Machine-learning estimates, not calculations

compound & space group & system & functional & remark & result \\
\hline
HfZrO4 & Pc & Na on Hf's site next to Sc on Hf's site, an ordered alloy & ML-HSE06 & - & pairing energy for Na$_\text{Hf}$′′′ + Sc$_\text{Hf}$′ → (Na$_\text{Hf}$–Sc$_\text{Hf}$)′′′′ (isolated defects minus complex) -0.41 eV \\
monoclinic gallia & - & substitutional As on the O site adjacent to substitutional Cd on the Ga site (AsO–CdGa) & ML-estimated HSE06 & - & pairing energy for As$_\text{O}^{×}$ + Cd$_\text{Ga}$′ → (As$_\text{O}$–Cd$_\text{Ga}$)′ (isolated defects minus complex) 0.11 eV \\
zinc-blende BAs & - & P on B's site next to Zn on B's site & ML-HSE06 & shallow levels aren't counted & (-1/0) acceptor level below the conduction band 0.15 eV \\
monoclinic ZrO2 & P21/c & Cu on Zr's site next to interstitial O & estimated HSE06 & - & pairing energy for Cu$_\text{Zr}$′′ + O$_\text{i}$′′ → (Cu$_\text{Zr}$–O$_\text{i}$)′′′′ (isolated defects minus complex) -0.08 eV \\
3C-carborundum & - & substitutional B on the Si site adjacent to substitutional P on the C site (BSi–PC) & ML-estimated HSE06 & - & pairing energy for E$_{F}$ at the CBM (isolated defects minus complex) 1.62 eV \\
α-quartz silicon(IV) oxide & - & substitutional C on the O site adjacent to interstitial Li (C$_\text{O}$–Li$_\text{i}$) & ML-predicted HSE06 & - & pairing energy for C$_\text{O}$′′ + Li$_\text{i}^{•}$ → (C$_\text{O}$–Li$_\text{i}$)′ (isolated defects minus complex) 3.11 eV \\
zinc blende ZnS & - & substitutional Si on the Zn site adjacent to interstitial Li (Si$_\text{Zn}$–Li$_\text{i}$) & ML-predicted HSE06 & - & pairing energy for Si$_\text{Zn}^{×}$ + Li$_\text{i}^{•}$ → (Si$_\text{Zn}$–Li$_\text{i}$)$^{•}$ (isolated defects minus complex) 0.6 eV \\
rhombohedral lithium metatantalate & R3c, no. 161 & Co interstitial migration, q = +1 & ML-estimated HSE06 & - & migration barrier 1.46 eV \\
elemental silicon & - & substitutional Ti adjacent to interstitial K (Ti$_\text{Si}$–K$_\text{i}$) & ML-HSE06 & - & pairing energy for neutral pair from neutral constituents (isolated defects minus complex) 0.21 eV \\
aluminium nitride & - & substitutional La on the Al site adjacent to substitutional S on the N site (LaAl–SN) & estimated HSE06 & shallow levels aren't counted & donor ionization energy (0/+1) 0.49 eV \\
anatase titanium(IV) oxide & - & substitutional Al on the Ti site adjacent to substitutional Te on the O site (AlTi–TeO) & surrogate HSE06 & - & pairing energy for Al$_\text{Ti}$′ + Te$_\text{O}^{×}$ → (Al$_\text{Ti}$–Te$_\text{O}$)′ (isolated defects minus complex) 0.49 eV \\
cadmium(II) telluride & - & Si interstitial migration, q = 0 & ML-r²SCAN & - & migration barrier 0.57 eV \\
rutile SnO2 & P42/mnm & Cl on O's site next to La on Sn's site & ML-HSE06 & shallow levels aren't counted & (+1/+3) transition level below the conduction band 2.57 eV \\
C & Fd-3m & Ge on C's site next to W on C's site & ML-estimated HSE06 & - & pairing energy for Ge$_\text{C}^{×}$ + W$_\text{C}$′ → (Ge$_\text{C}$–W$_\text{C}$)′ (isolated defects minus complex) -0.21 eV \\
zinc monoxide & - & substitutional C on the O site adjacent to substitutional F on the O site (CO–FO) & ML-HSE06 & - & pairing energy for E$_{F}$ at midgap (isolated defects minus complex) 0.12 eV \\
rhombohedral LaAlO3 & R-3c & Zr on La's site next to interstitial C & ML-estimated HSE06 & shallow levels aren't counted & acceptor ionization energy (-1/0) 3.86 eV \\
tungstenite (tungsten(IV) sulfide) & P6$_{3}$/mmc, no. 194 & substitutional Ti on the W site adjacent to interstitial Ni (Ti$_\text{W}$–Ni$_\text{i}$) & ML-HSE06 & shallow levels aren't counted & (-1/0) acceptor level below the conduction band 1.17 eV \\
monoclinic hafnium dioxide & P2$_{1}$/c, no. 14 & substitutional Fe on the Hf site adjacent to substitutional Zr on the Hf site (FeHf–ZrHf) & ML-estimated HSE06 & - & pairing energy for Fe$_\text{Hf}$′ + Zr$_\text{Hf}^{×}$ → (Fe$_\text{Hf}$–Zr$_\text{Hf}$)′ (isolated defects minus complex) 0 eV \\
BN & F-43m & Ti on B's site next to interstitial Mn & surrogate HSE06 & shallow levels aren't counted & donor ionization energy (0/+1) 2.08 eV \\
magnesium monoxide & - & substitutional N on the O site adjacent to substitutional Zn on the Mg site (NO–ZnMg) & ML-estimated HSE06 & - & pairing energy for E$_{F}$ at the VBM (isolated defects minus complex) -0.05 eV \\
alpha-aluminium oxide & R$\bar{3}$c, no. 167 & substitutional Mo on the Al site adjacent to substitutional Zn on the Al site (MoAl–ZnAl) & surrogate HSE06 & - & pairing energy for Mo$_\text{Al}^{•••}$ + Zn$_\text{Al}$′ → (Mo$_\text{Al}$–Zn$_\text{Al}$)$^{••}$ (isolated defects minus complex) 1.48 eV \\
bixbyite In2O3 & Ia-3 & interstitial H next to interstitial Li & estimated HSE06 & - & pairing energy for E$_{F}$ at midgap (isolated defects minus complex) -0.22 eV \\
Ge & Fd-3m & Sb migration by the interstitial mechanism, diamond-cubic, charge +1 & estimated r²SCAN & - & migration barrier 0.9 eV \\
hexagonal lanthanum(III) oxide & P$\bar{3}$m1, no. 164 & substitutional Lu on the La site adjacent to substitutional Re on the La site (LuLa–ReLa) & estimated HSE06 & - & pairing energy for Lu$_\text{La}^{×}$ + Re$_\text{La}$′′ → (Lu$_\text{La}$–Re$_\text{La}$)′′ (isolated defects minus complex) 0.19 eV \\